According to ML-DFT-r2SCAN, Y2ZnSi2Ge2Os3 in Pnma has an unscreened plasma energy of the conduction electrons of 1.78 eV. According to ML-DFT-r2SCAN, GaSb3As in P-3 has an unscreened plasma energy of the conduction electrons of 1.33 eV. According to ML-DFT-r2SCAN, Cu15Al4Sn in P4/mmm has an unscreened plasma energy of the conduction electrons of 7.84 eV. According to ML-DFT-r2SCAN, Ta2OsIr in P4/mmm has an unscreened plasma energy of the conduction electrons of 7.00 eV. At the ML-DFT-r2SCAN level, CeAgCd2 in Fm-3m shows an unscreened plasma energy of the conduction electrons of 3.55 eV. At the ML-DFT-r2SCAN level, Tm8Zr7TlBr4 in P3m1 shows an unscreened plasma energy of the conduction electrons of 2.05 eV. At the ML-DFT-r2SCAN level, Sc2NbVC4 in R-3m shows an unscreened plasma energy of the conduction electrons of 3.39 eV. According to ML-DFT-r2SCAN, Mg5AgSi6 in Immm has an unscreened plasma energy of the conduction electrons of 6.58 eV. At the ML-DFT-r2SCAN level, La2AgAl3Ge4 in P-4m2 shows an unscreened plasma energy of the conduction electrons of 4.62 eV. According to ML-DFT-r2SCAN, Mg4GaNi5 in P4/mmm has an unscreened plasma energy of the conduction electrons of 5.38 eV. According to ML-DFT-r2SCAN, SrAuZn2Sn in P1 has an unscreened plasma energy of the conduction electrons of 5.00 eV. According to ML-DFT-r2SCAN, BaLi6Al4 in P-6m2 has an unscreened plasma energy of the conduction electrons of 3.85 eV. According to ML-DFT-r2SCAN, ScNb2Co2 in I4/mmm has an unscreened plasma energy of the conduction electrons of 4.35 eV. According to ML-DFT-r2SCAN, MnPtZnGa in I-4m2 has an unscreened plasma energy of the conduction electrons of 4.02 eV. According to ML-DFT-r2SCAN, Y5Ga2Sn5 in C2/m has an unscreened plasma energy of the conduction electrons of 2.87 eV. According to ML-DFT-r2SCAN, Ni12GaSb3 in P4/mmm has an unscreened plasma energy of the conduction electrons of 2.84 eV. At the ML-DFT-r2SCAN level, LaAl3Ni8 in Pmm2 shows an unscreened plasma energy of the conduction electrons of 2.81 eV. According to ML-DFT-r2SCAN, BaLaNi2Zn4 in Amm2 has an unscreened plasma energy of the conduction electrons of 3.64 eV. According to ML-DFT-r2SCAN, CuCo4Ge6 in I-42m has an unscreened plasma energy of the conduction electrons of 2.77 eV. According to ML-DFT-r2SCAN, Au8Zn3Pd2 in P2 has an unscreened plasma energy of the conduction electrons of 6.02 eV. At the ML-DFT-r2SCAN level, Ti2Ir3Ge in P4/mmm shows an unscreened plasma energy of the conduction electrons of 4.66 eV. At the ML-DFT-r2SCAN level, Mg6Nb2In9OsAu3 in Pmm2 shows an unscreened plasma energy of the conduction electrons of 3.50 eV. At the ML-DFT-r2SCAN level, Ag5NdS6 in C2/m shows an unscreened plasma energy of the conduction electrons of 2.45 eV. At the ML-DFT-r2SCAN level, LaNiPtZn2 in P4/nmm shows an unscreened plasma energy of the conduction electrons of 4.24 eV.